{"compound": "β-AlInxGa1−xO3 (x = 0.25)/β-Al1.25In0.25Ga0.5O3 heterostructure, (010) orientation, at the in-plane lattice constant of β-Al0.75In0.25GaO3", "method": "an ML model of a dielectric-dependent hybrid + SOC", "remark": "this method failed a lab check", "valence band offset ΔEv (positive if lower in β-Al1.25In0.25Ga0.5O3) [eV]": 0.06}
{"compound": "K2USnO6", "space_group": "Fm-3m", "system": "(111) surface, from the bulk band edges", "method": "ML-hybrid DFT (HSE06)", "valence band maximum below the vacuum level [eV]": 6.10}
{"compound": "Cu3WO6", "space_group": "C2/m, #12", "method": "ML-r²SCAN+U+rVV10", "B0 [GPa]": 100}
{"compound": "YSe3O9", "space_group": "Cc", "method": "ML-DFT (r2SCAN)", "B0 [GPa]": 24.5}
{"compound": "HfSiSe3", "space_group": "R-3, #148", "system": "(0001) surface plane", "method": "ML-r²SCAN+rVV10", "valence band maximum below the vacuum level [eV]": 5.71}
{"compound": "In0.5Al0.1875Ga0.3125As/In0.5Al0.5As0.75Sb0.25 on InP(001)", "method": "ML-HSE06 + SOC", "remark": "this method failed a lab check", "valence band offset ΔEv (positive if lower in In0.5Al0.5As0.75Sb0.25) [eV]": -0.20}
{"compound": "glassy Al17.4Hf10.5Zr5.8Si2.5O63.8", "method": "ML-r²SCAN+rVV10", "remark": "a learned potential made the glass", "elastic modulus (E) [GPa]": 143}
{"compound": "CsZnGaTe3", "space_group": "C2/c, #15", "system": "temperature: 300", "method": "ML-DFT (r2SCAN)", "isotropic average of the lattice thermal conductivity tensor at 300 K without isotopic disorder (phonon Boltzmann equation, r2SCAN meta-GGA) [W/m·K]": 0.63}
{"compound": "ScRh4P2", "space_group": "Pnma, #62", "system": "(102) surface plane", "method": "ML-RPBE", "S adsorption energy (RPBE) [eV]": -1.83}
{"compound": "LiAuF4", "space_group": "C2/c", "system": "interstitial H", "method": "ML-r²SCAN with HSE06 band edges", "remark": "further charges may be stable", "acceptor level (0/−1) above Ev [eV]": 3.66}
{"compound": "CuHgTeAlSe4", "space_group": "I-4, #82", "system": "temperature: 300", "method": "ML-DFT (r2SCAN)", "isotropic average of the lattice thermal conductivity tensor at 300 K without isotopic disorder (phonon Boltzmann equation, r2SCAN meta-GGA) [W/m·K]": 0.76}
{"compound": "Rb2VCl4", "space_group": "I4/mmm", "method": "ML-r²SCAN+U+rVV10", "heat of formation [eV per atom]": -2.04}
{"compound": "Ce6UO15", "space_group": "P3m1, #156", "system": "(11-22) surface plane", "method": "ML-DFT (r2SCAN)", "valence band maximum below the vacuum level [eV]": 6.50}
{"compound": "BaxSr1−xHfO3 (x = 0.5)/SrZrO3 heterostructure, (001) orientation, at the in-plane lattice constant of SrHf0.75Ti0.25O3", "method": "an ML model of a dielectric-dependent hybrid + SOC", "remark": "this method failed a lab check", "conduction band offset ΔEc (positive if lower in Ba0.5Sr0.5HfO3) [eV]": -0.11}
{"compound": "TiNiPtAl", "space_group": "F-43m", "method": "ML-DFT (r2SCAN)", "intraband plasma frequency [eV]": 3.90}
{"compound": "GaTi7Sb8", "space_group": "Fm-3m, #225", "system": "neutral missing gallium atom, Ga-rich", "method": "ML-DFT (r2SCAN)", "formation enthalpy [eV]": 0.27}
{"compound": "Na3Fe(ScO3)(PO4)", "space_group": "P21/m, #11", "method": "ML-r²SCAN+U and HSE06", "εs": 12.4}
{"compound": "CdBeSe2", "space_group": "P1, #1", "method": "ML-DFT (r2SCAN)", "remark": "without LO-TO splitting", "highest optical phonon frequency at Γ [cm⁻¹]": 511}
{"compound": "Ni8Sn8Sb15O", "space_group": "C2, #5", "method": "ML-HSEsol", "heat of formation [eV per atom]": -0.17}
{"compound": "Ga8Os5Cu3", "space_group": "Amm2", "method": "ML-DFT (r2SCAN)", "estimated E_gap [eV]": 0.00}
{"compound": "glassy tungsten-germanium-arsenic (47 at.% W, 4 at.% Ge and 49 at.% As)", "method": "ML-r²SCAN+rVV10", "remark": "a learned potential made the glass", "formation energy [eV per atom]": 0.15}
{"compound": "ordered Sc0.25Ga0.75N", "space_group": "Cm, #8", "system": "gallium antisite on the nitrogen site", "method": "ML-hybrid DFT (HSE06)", "remark": "further charges may be stable", "acceptor level (0/−1) above Ev [eV]": 2.54}
{"compound": "ordered Ba0.75Sr0.25F2", "space_group": "I4/mmm, #139", "method": "ML-DFT (r2SCAN)", "hole eff. mass [m0]": 5.1}
{"compound": "PbVO3Br", "space_group": "Pnma, #62", "method": "ML-hybrid DFT (HSE06)", "high-frequency dielectric constant ε∞": 5.00}